Approximate values: calculated results with some random noise added.

Approximate PBE0 | Li(Al) in wurtzite aluminum nitride | (0/1-) CTL above the VBM | 1.83 eV
For the Ga(Al)–Hf(Al) complex in wurtzite aluminum nitride (P6_3mc), the approximate PBE0 (1+/0) CTL above the VBM is about 4.8 eV.
The approximate HSE06 (1+/0) CTL above the VBM for the As(N)–B(Ga) complex in wurtzite gallium nitride (P6_3mc) is 0.2 eV.
The (0/1-) CTL above the VBM for Hf on Si's site in α-quartz SiO2 (P3221) (remark: at or just beyond a band edge in HSE06), according to approximate PBE0, is about 8.01 eV.
Result for Ta on Hf's site next to a vacancy of Zr in HfZrO4 (Pc, an ordered alloy) (remark: Ta_Hf–v_Zr can rearrange into a lower defect), approximate r2SCAN level, (1-/3-) CTL above the VBM: 0.9 eV.
Next is the F(O)–Hf(Al) complex in θ-alumina, where approximate r2SCAN puts the (2+/0) CTL above the VBM at 3.82 eV.
The approximate HSE06 value of the (1-/2-) CTL above the VBM for the Mg(Hf)–V(O) complex in ferroelectric orthorhombic hafnium oxide is about 4.60 eV.
In approximate r2SCAN, the (4-/5-) CTL above the VBM associated with the C(O)–W(Hf) complex in HZO (Pc, alloy with ordered site occupancy) (remark: some electrons of C_O–W_Hf(-4) may be the host's own; some electrons of C_O–W_Hf(-5) may be the host's own) is 4.4 eV.
This section concerns In on Si's site next to interstitial O in diamond cubic Si (Fd-3m), whose (0/1-) CTL above the VBM in approximate r2SCAN is about 0.46 eV.
For reference, the approximate PBE0 (0/1-) CTL above the VBM for the W(Hf)–Y(Zr) complex in HZO (Pc, alloy with ordered site occupancy) is 3.94 eV.
Property: (2+/0) CTL above the VBM; system: the Ge(Ga)–Zr(Ga) complex in monoclinic gallium oxide (remark: at or just beyond a band edge in HSE06); approximate r2SCAN value: 3.4 eV.
[approximate HSE06] The (2+/0) CTL above the VBM for the Cl(O)–Zr(Ga) complex in β-gallium oxide (C2/m) (remark: the host may rearrange around Cl_O–Zr_Ga(0); at or just beyond a band edge in HSE06) is 4.4 eV.
